Estimated by a model fitted to DFT

R-3m LiCoO2(10-14) on Pnma CaSnO3(010) by ML-estimated r2SCAN+rVV10 → work of separation per unit area 2.14 J/m^2
TiSi2 (021) [Cmcm]/cubic RbI (110) interface by ML-estimated r2SCAN+rVV10 (remark: this method failed a lab check: work of separation) → work of separation per unit area 0.37 J/m^2
orthorhombic ScGe (111)/fcc Cu (110) interface by ML-estimated r2SCAN+rVV10 → work of separation per unit area 2.35 J/m^2
cubic TiC (100)/hexagonal BaAg5 (10-10) interface by ML-estimated r2SCAN+rVV10 → work of separation per unit area 1.32 J/m^2